All results below come from a machine-learned surrogate that estimates what the named method would give; none is a calculation or measurement. Some random noise has been added.

The table lists the ML-predicted DFT-HSE06 binding energy (positive if they attract) (between neutral defects) for the N-Ru pair (N_i–Ru_i) in anatase (titania) as about 3.9 eV.
Method: ML-predicted DFT-r2SCAN; property: relaxed work of adhesion; structure: a film of Pt(001) on La2SiO5(100) (X1 oxyorthosilicate type) with Cl impurities at 9.5e14 cm⁻² at the interface (remark: not checked against measurements); value: about 0.5 J/m2.
Turning to Ta incorporated on the Si sublattice neighboring F incorporated on the Si sublattice in zinc-blende SiGe (ordered alloy), the ML-predicted DFT-HSE06 complex binding energy (positive if bound) for neutral pair from neutral constituents amounts to 2.3 eV.
The ML-predicted DFT-r2SCAN data give the best-site segregation energy for NbGa3 on SiGe(001) with interstitial Ta at the interface (remark: an idealized interface) as -2.5 eV.
Note that the ML-predicted DFT-r2SCAN best-site segregation energy for Sn on a host lattice site at the junction of Hf3Si2 and Si(111) (remark: an idealized interface) is -0.5 eV.
For reference, the ML-predicted DFT-HSE06 neutral-interstitial binding energy for the N_i defect attached to a monovacancy with four B substituted in its first shell in α-germanium is 4.2 eV.
Method: ML-predicted DFT-r2SCAN; property: relaxed separation work (lower of the values for leaving the impurity on the film or on the substrate); structure: SiO2(0001) (quartz structure) coated with Co(0001), with 11.3 atoms/nm² of B at the boundary (remark: not checked against measurements); value: 0.0 J/m2.
We consider a single Te atom replacing Si placed at the ZrIr3 (relaxed from COD 1523584)-on-Si(111) interface (remark: an idealized interface), for which the ML-predicted DFT-r2SCAN dopant segregation energy (positive if the dopant prefers the semiconductor interior to every interface site) is -2.10 eV.
As for the Ru-O pair (Ru_Si–Oᵢ) in diamond cubic silicon, the complex binding energy (neutral pair from neutral constituents, > 0 is attractive) with ML-predicted DFT-HSE06 comes out at 0.58 eV.
For the complex binding energy for neutral pair from neutral constituents (energy released on pairing) of Ta on Ge's site next to interstitial Zr in zinc-blende SiGe (F-43m, an ordered alloy), ML-predicted DFT-HSE06 yields 1.57 eV.
The relaxed separation energy per unit area that ML-predicted r2SCAN+rVV10 assigns to Pb(001) deposited over 7.3 atoms/nm² of O on LiNbO3(11-20) (lithium niobate type) (remark: this method failed a lab check: a work of adhesion's change between two substrates) is about 0.4 J/m2.
For a Zr–Fe defect pair (Zr_i–Fe_Ge) in zinc-blende SiGe (ordered arrangement of the alloy atoms), ML-predicted DFT-HSE06 gives the pair binding energy (> 0 is attractive) for neutral defects as about 2.5 eV.
The pairing energy (neutral pair from neutral constituents, > 0 is attractive) for a Coᵢ-Bᵢ pair in Ge, according to ML-predicted DFT-HSE06, is about 1.91 eV.
In ML-predicted DFT-r2SCAN, the segregation energy (dopant energy at the best interface site minus that inside the semiconductor) associated with an interface between Ga2O3 and Ge(001) containing N at a site normally held by Ge (remark: an idealized interface; a learned potential made the glass) is -2.1 eV.
As for an interface holding 6.4 atoms/nm² of S between Au(111) and OsO2(110) (rutile type) (remark: not checked against measurements), the relaxed film-substrate work of separation with ML-predicted DFT-r2SCAN comes out at about 0.1 J/m2.
The value we adopt for the ML-predicted DFT-r2SCAN energy of segregation (dopant at the optimal interface site minus dopant in the semiconductor) of the Co/SiGe(110) heterointerface hosting a single Mo interstitial (remark: an idealized interface) is about -2.6 eV.
For Sb on Ga's site next to Sb on In's site in InGaZnO4 (P2/m, an ordered alloy), ML-predicted DFT-HSE06 gives the association energy for neutral pair from neutral constituents (energy cost of separating the pair) as -0.1 eV.
The ML-predicted DFT-r2SCAN functional places the segregation energy (best interface site versus semiconductor bulk, negative values favour pile-up) for a single Mg atom replacing Ge at the TiSi/Ge(110) interface (remark: an idealized interface) at -1.1 eV.
